# Surrogate-model predictions for possibly hypothetical materials

Q: What does ML-DFT-r2SCAN give for largely disordered CdPt in contact with a-HfO₂ (remark: a learned potential made the glass)?
A: The work per unit area to separate the interface without relaxation is 1.41 J/m^2.

Q: What does ML-DFT-r2SCAN give for MgMo in contact with a-Al₂O₃ (remark: a learned potential made the glass)?
A: The work per unit area to separate the interface without relaxation is 1.62 J/m^2.

Q: What does ML-DFT-r2SCAN give for Pt3Y on amorphous SiO2 (remark: a learned potential made the glass)?
A: The work per unit area to separate the interface without relaxation is 1.16 J/m^2.

Q: What does ML-DFT-r2SCAN give for Ta₃Au in contact with a-ZrO₂ (remark: a learned potential made the glass)?
A: The work per unit area to separate the interface without relaxation is 2.90 J/m^2.

Task: estimate the ML-DFT-r2SCAN result for Pt3Sb on amorphous HfO2 (remark: a learned potential made the glass).
Answer: work per unit area to separate the interface without relaxation 0.63 J/m^2

Task: estimate the ML-DFT-r2SCAN result for Fe3Cu on amorphous ZrO2 (remark: a learned potential made the glass).
Answer: work per unit area to separate the interface without relaxation 1.71 J/m^2

Q: What does ML-DFT-r2SCAN give for crystalline VWC₂ in contact with a-ZrO₂, with 4.5 interfacial O atoms per nm² (remark: a learned potential made the glass)?
A: The work per unit area to separate the interface without relaxation is 3.17 J/m^2.

Q: What does ML-DFT-r2SCAN give for largely disordered Cu3Al on amorphous Al2O3 (remark: a learned potential made the glass)?
A: The work per unit area to separate the interface without relaxation is 1.54 J/m^2.